Surrogate-model predictions

HfO2 (Pca21), Ta replacing a Hf atom next to an extra, interstitial Fe atom / estimated HSE06 (remark: shallow levels aren't counted) / -3/-4 ionization level above the VBM 5.62 eV
AlN (P63mc), +3 state of P substituting N and migrating via a N vacancy, wurtzite / surrogate r2SCAN / energy barrier for diffusion (excluding formation) 3.18 eV
α-Al2O3, Zr_Al substitution beside As substituting for Al / estimated HSE06 / defect-pair binding energy for As_Al(-2) + Zr_Al(0) → As_Al–Zr_Al(-2) 1.38 eV
diamond, Mg on the C sublattice in the first coordination shell of the Li interstitial / surrogate HSE06 / fixed-charge binding energy for Mg_C(-1) + Li_i(+1) → Mg_C–Li_i(0) 3.44 eV
anatase TiO2 (No. 141), vanadium interstitial defect paired with a Ba-for-Ti substitution / surrogate HSE06 hybrid DFT / E_bind (> 0 is attractive) for neutral defects 4.03 eV
Hf0.5Zr0.5O2 in hafnia's polar orthorhombic form, with Hf and Zr in alternate (001) planes, Be on Zr's site next to Ti on Hf's site / ML-predicted HSE06 / complex binding energy with E_F at mid-gap 0.31 eV
silicon, Au on the Si sublattice adjacent to one Ti atom in place of a host Si atom / ML-estimated HSE06 (remark: shallow levels aren't counted) / E(0/-1) − E_VBM 0.62 eV
GaAs (F-43m), S migration by the vacancy mechanism, zinc-blende, on As's site, paired with a vacancy of As, charge 0 / surrogate HSE06 / diffusion barrier 2.56 eV